# Output of a DFT surrogate for possibly hypothetical materials

K14Ca2O9 (space group P-3), Co on Ca's site; ML-DD-RSH-CAM (remark: further charges may be stable); (0/+) defect level above the top of the valence band 3.09 eV
Be8FeAl7Si8N24 (space group P1); ML-HSE06 hybrid DFT; predicted VBM–CBM gap 3.26 eV